Predictions of a model fitted to DFT for materials that may not exist (not simulated directly).

[ML-r2SCAN with hybrid band edges] a-Al0.5Si0.5O0.7N0.7 deposited on single-layer tungsten diselenide (remark: a learned potential made the glass; this method failed a lab check): electron barrier = 1.37 eV
[ML-r2SCAN with hybrid band edges] a-B0.9Al0.1O1.5 deposited on AlGaAs2 (remark: a learned potential made the glass; this method failed a lab check): electron barrier = 3.29 eV